Estimates, from a fitted model

For each compound: ML-estimated longitudinal wave velocity [km/s]; ML-estimated shear modulus [GPa]
TbV3O9: 5.4, 31.4
GaCoMo: 5.7, 81
ZrCrSb: 5.0, 62
Mg2GeH2O5: 6.3, 39.0
HCl0.1Br0.9: 2.3, 4.02
ordered Mg0.2Cd0.8S: 4.4, 17.3
Li2.95Ag0.05SbSe4: 3.2, 11.0
Si3Rh5: 5.9, 84
Si3Ag25AsS20: 3.2, 12.4
NdCo4P12: 7.6, 111
Ga0.2Si0.8: 6.9, 51
RbAuZnSe3: 2.5, 11.5
HgSZn4Se4 (Imm2): 4.1, 25.9
InNiSeO: 4.0, 26.8
Hf6Al5.34Pt1.66: 4.8, 86
Cu2.9Na0.1BiSe4: 3.4, 16.7
AsGeTe3: 2.9, 15.9
Ba2OS: 4.1, 26.0
PdIr2: 5.0, 147
Mn3N: 6.2, 90
V2ScC: 7.2, 79
HfGe0.9Ba2.1: 2.8, 14.0
Ti6Fe9O4: 6.7, 85
chalcopyrite CuBTe2: 4.5, 41.3